| Crystal | Symmetry | Theory | Bulk modulus [GPa] |
|---|---|---|---|
| Ga5CuZr3 | P-62m, hexagonal | ML-r2SCAN meta-GGA | 125 |
| ZrPoO4 | P2/c, monoclinic | ML-r²SCAN+rVV10 | 160 |
| MnV2 | Pbcn, orthorhombic | ML-GGA-PBEsol | 247 |
| Al6MnTa | P4/mmm, tetragonal | ML-r2SCAN meta-GGA | 122 |
| Fe2Mn2Nb2C5 | Ibam, orthorhombic | ML-r2SCAN meta-GGA | 211 |
| AuOs2Zr2 | Immm, orthorhombic | ML-r2SCAN meta-GGA | 199 |
| InLaSrS4 | P21, monoclinic | ML-r²SCAN+rVV10 | 46.8 |
| Mo3O5 | P21/c | ML-r²SCAN+U | 208 |
| Ni6ScU | P-6m2, hexagonal | ML-r2SCAN meta-GGA | 172 |
| TiRuPdAl | P4mm | ML-r2SCAN meta-GGA | 194 |
| Nd3PSe3 | I4132 | ML-r²SCAN+rVV10 | 54 |
| Fr2Pd3TiSe6 | R-3m | ML-r2SCAN meta-GGA | 23.4 |
| Ca8Sc3N8 | C2/m | ML-r2SCAN meta-GGA | 74 |
| CaErCu7Se6 | Amm2 | ML-r²SCAN+D4 | 71 |
| CrPr3B7 | Cmcm, orthorhombic | ML-r2SCAN meta-GGA | 135 |
| FeAsO4·H2O | C2/c, monoclinic | ML-r²SCAN+U | 71 |